Estimates, from a fitted model

For each compound: ML-estimated enthalpy of formation [eV/atom]; ML-estimated highest phonon frequency [cm⁻¹]; ML-estimated modulus of compression [GPa]
K8Pd5F24: -2.27 567 27
GdCd3: -0.32 147 59
Ho3NbIr3O13: -2.40 781 180
GaP3O9: -2.41 1307 35
NaCF4 [Fm-3m]: -2.34 1184 18
YZr3F15: -4.07 654 63
Fe0.08Cd0.92O2H0.24: -0.91 1529 80
W2N: -0.18 562 380